Surrogate-model predictions for possibly hypothetical materials (not first-principles results):

ML-DFT-r2SCAN gives AlZn₄Sr₅ (No. 123) a spectral width of the hyperbolic regime of 0.00 eV.
ML-r2SCAN+rVV10 gives Ir₂LaRa₆Te₂ (No. 164) a V/N of 47 Å³/atom.
ML-DFT-r2SCAN gives Sn₃Ni₂₄GaCr₄ (No. 189) an opaque-surface solar absorptance α_sol of 34 %.
ML-r2SCAN+rVV10 predicts that the As₂H₈PaF₇(001) surface (No. 14) (from the bulk band edges) has an electron affinity (EA) of 4.3 eV.
ML-DFT-r2SCAN gives Ca₈N₄S (No. 216) a hole Fröhlich parameter αh of 2.0.
ML-DFT-r2SCAN gives Cd₂TiCo (No. 63) a V/N of 17 Å³/atom.
ML-r2SCAN+rVV10 and r2SCAN predicts that BeZn3CdHg3S8 (P-3m1) has a Fröhlich coupling constant α for electrons of 0.7.
ML-DFT-r2SCAN predicts that Mn₄CdS₈ (No. 216) has a B/G of 2.6.